BaCuS₀.₉₆O₀.₀₄F has an ML-estimated bandgap of 3.23 electron-volts.